Estimates, from a fitted model

For each compound: ML-estimated hardness [GPa]; ML-estimated thermal conductivity κ [W/m·K]; ML-estimated Debye temperature Θ_D [K]
TaTiB [Im-3m] | 18 42.9 494
Ga₆As | 3.1 17.0 268
Nb2.28Co10.72 | 5.7 22.4 424
La₀.₀₁Sm₀.₉₉ | 0.50 8.2 166
YbCu2.42Mg9.58 [I4/mmm] | 2.5 42.0 341
Au₀.₈₅Rh₀.₁₅ [Fm3̄m] | 1.5 70 176
AlB2Au2 | 7.4 25.5 292
Ho₅S₇ | 3.6 2.31 283